A fitted model's guesses for known or invented materials.

Crystal  Space group  System  Theory  Remark  Result
tetragonal ordered Sr0.8Ca0.2O  I4/m, tetragonal  Li incorporated on the Ca sublattice  ML-DD-RSH-CAM  further charges may be stable  (0/-) acceptor level above the valence band 1.90 eV
Cu3Au (111)–Ta2B (101) interface  -  -  ML-r2SCAN+rVV10  this method failed a lab check  ideal work of separation 3.76 J m-2
tetragonal GaPd9Sn2  P4/mmm, tetragonal  -  ML-r2SCAN  -  predicted band-gap energy 0.00 eV
rhombohedral FeVF6  R-3, rhombohedral  -  ML-r2SCAN+U and HSE06  -  static k value 7.4